Estimates for ideal, clean interfaces

RuS<sub>2</sub> (100)/AgCuS (010) stack | ML-r2SCAN+rVV10 | W<sub>sep</sub> 1.17 J/m^2
CoSi<sub>2</sub> (110)/Al (001) interface | ML-r2SCAN+rVV10 (remark: this method has passed no lab check, and failed one on pairs that react) | W<sub>sep</sub> 2.72 J/m^2
Re(0001) on B-ended ScB2(11−21) (aluminium diboride structure) | ML-r2SCAN+rVV10 (remark: this method has passed no lab check, and failed one on pairs that react) | W<sub>sep</sub> 4.77 J/m^2
P-3m1 HfS2(0001) on P6/mmm Li3N(10-10) | ML-r2SCAN+rVV10 | W<sub>sep</sub> 0.62 J/m^2
FePt (100)/ZnGa<sub>2</sub>Se<sub>4</sub> (100) stack | ML-r2SCAN+rVV10 (remark: this method failed a lab check: work of separation) | W<sub>sep</sub> 1.37 J/m^2
Ni<sub>3</sub>Se<sub>2</sub> (01-12)/ZrGe<sub>2</sub> (021) stack | ML-r2SCAN+rVV10 | W<sub>sep</sub> 1.76 J/m^2
N-ended tungsten carbide-type TaN (0001)/La (111) interface | ML-r2SCAN+rVV10 (remark: this method has passed no lab check, and failed one on pairs that react) | W<sub>sep</sub> 5.23 J/m^2
Co(0001) on TiSi2(010) (C49 structure) | ML-r2SCAN+rVV10 (remark: this method has passed no lab check, and failed one on pairs that react) | W<sub>sep</sub> 4.05 J/m^2
Ti (10-11)/ZrW<sub>2</sub> (110) stack | ML-r2SCAN+rVV10 | W<sub>sep</sub> 5.1 J/m^2
TbMg (100)/BaPd (010) stack | ML-r2SCAN+rVV10 | W<sub>sep</sub> 1.29 J/m^2
SiC<sub>2</sub>N<sub>4</sub> (100)/BaAu<sub>2</sub>O<sub>4</sub> (100) stack | ML-r2SCAN+rVV10 | W<sub>sep</sub> 1.23 J/m^2
LaCuO<sub>3</sub> (11-20)/YIr<sub>2</sub> (110) stack | ML-r2SCAN+rVV10 | W<sub>sep</sub> 4.49 J/m^2
WN (10-10)/TlF (100) stack | ML-r2SCAN+rVV10 (remark: this method failed a lab check: work of separation) | W<sub>sep</sub> 0.48 J/m^2
LiPd (10-10)/AgAlTe<sub>2</sub> (110) stack | ML-r2SCAN+rVV10 (remark: this method failed a lab check: work of separation) | W<sub>sep</sub> 1.52 J/m^2
TaN-ended Ta<sub>2</sub>N (−12−11)/Zr (0001) interface | ML-r2SCAN+rVV10 (remark: this method has passed no lab check, and failed one on pairs that react) | W<sub>sep</sub> 4.41 J/m^2
AlB2-type YSi<sub>2</sub> (10-10)/Ti (10-11) stack | ML-r2SCAN+rVV10 | W<sub>sep</sub> 3.98 J/m^2